Learned estimates of DFT results for materials that may not exist

Calculations on YV3O6 [#19] with ML-HSE06 yield an estimated energy band gap of 2.34 eV. With ML-HSE06, we obtain for Ca3NbZr2N6 [C2/m] an estimated energy band gap of 0.00 eV. Calculations on Sc2CrF6 [C2/m] with ML-HSE06 yield an estimated energy band gap of 2.70 eV. Calculations on Fe5Pd6PtW3 [#123] with ML-HSE06 yield an estimated energy band gap of 0.00 eV. With ML-HSE06, we obtain for Sm3IrSr2 [Pnma] (remark: 4f levels left out) an estimated energy band gap of 0.00 eV. With ML-HSE06+D3, we obtain for Ac6Al2In18S39 [#205] an estimated energy band gap of 2.12 eV. With ML-evGW0, we obtain for ScIn(RhO3)2 [#2] an estimated energy band gap of 2.62 eV. With ML-DD-RSH-CAM with spin-orbit coupling, we obtain for LiLaNb4O12 [#2] an estimated energy band gap of 5.56 eV.